Estimates, from a fitted model

# ML-estimated Debye temperature [kelvins]; ML-estimated thermal conductivity [W/m·K]
GeMg: 347, 14.8
Mo2Ru10Tb [No. 139]: 369, 16.9
NaO6Os2: 352, 5.9
Zr1.81Ni2Sn1.19: 359, 12.6
IrPb2 [No. 140]: 162, 10.3
Ir3Ni: 383, 72
B4Fe4Tb: 580, 9.7
CuPtSi: 292, 16.1
CdLi6O4: 608, 5.8
Mg3S12Ga2Si3: 364, 1.57
La1.8Sr1.2Mn2O7: 440, 4.62
Ce0.1Dy0.9: 162, 7.2
Li0.88Nb3O1.3N2.7: 455, 16.7
sodium aluminum sulfate: 496, 3.21
AlNi2Si: 432, 40.5
PtRe2: 417, 48.3